Rough figures, taken from calculations and perturbed at random

## zinc-blende ZnSe, diffusing P interstitials [-1]
approximate r2SCAN results
activation energy for migration (in all three dimensions): 0.56 eV

## Ga2O3, interstitial Cu atoms in charge state +1, β-phase
approximate r2SCAN results
hopping barrier for long-range diffusion (along [0 1 0]): 0.42 eV

## Y3Al5O12 (Ia-3d), vacancy-mediated N_O (V_O partner) in charge state -1, garnet
approximate r2SCAN results
remark: At the highest saddle the closed shell isn't the lowest electronic state
hopping barrier for long-range diffusion (along [1 -1 -1]): 3.24 eV

## bixbyite Sc2O3, Mo on interstitial sites [+2], unpaired electrons: 2
approximate r2SCAN results
diffusion barrier (in all three dimensions): 2.01 eV